These notes report only estimates from a machine-learned model of what the named methods would give, not calculations or measurements. Some random noise has been added.

Q: What is the estimated HSE06 binding energy for a pair of adjacent defects in MgO comprising S occupying one O site and the Zn_Mg substitutional defect (remark: all defects neutral)? A: 0.96 eV.
According to estimated HSE06, the pairing energy (isolated neutral defects minus neutral pair, positive if bound) for a defect pair in zinc-blende GaSb with C substituting for Ga next to H on the Sb sublattice equals 1.5 eV.
In this work, the binding energy (drop in energy from two distant neutral defects to one neutral pair) for a single Pt atom replacing B immediately neighbouring Sr on the B sublattice in zinc-blende BAs at the estimated HSE06 level is 1.0 eV.
The short answer is that the estimated HSE06 defect binding energy (pair and separate parts all uncharged, positive means bound) for the nearest-neighbour pair of vanadium at a site normally held by Sn and the Ge_Sn substitutional defect in SnO is 0.42 eV.
For the neutral binding energy (referenced to the two isolated neutral defects, positive if pairing is favoured) for the 1NN complex of interstitial Cu with O at an interstitial site in zircon, ZrSiO4, the estimated HSE06 value is about 2.7 eV.
Going by estimated HSE06, the binding energy (energy released when two neutral defects form a neutral pair) for interstitial Mo as a nearest neighbour of an extra C atom between lattice sites in BeO should be 5.9 eV.
Evaluating the pair stabilization energy (energy saved by combining two neutral defects into a neutral complex) for the nearest-neighbour configuration of the Si-on-Se substitution and Sb at a site normally held by Mo in monolayer MoSe2 with estimated HSE06 gives 0.8 eV.
If you need the neutral-state binding energy for Sb substituting for O and S at an interstitial site on neighbouring sites in SnO, estimated HSE06 gives -0.10 eV.
For reference, the estimated HSE06 binding energy (separated minus paired, all defects neutral) for substitutional Pt on the La site directly beside Li occupying one Al site in rhombohedral LaAlO3 is about 0.8 eV.
Here the neutral complex binding energy for a pair of adjacent defects in Y2O3 comprising Bi substituting for Y and Se substituting for O is given by estimated HSE06 as about 0.3 eV.
If you need the pair binding energy for the nearest-neighbour pair of the H_O substitutional defect and a single Ru atom replacing Zr in ZrO2 (remark: all defects neutral), estimated HSE06 gives 0.96 eV.
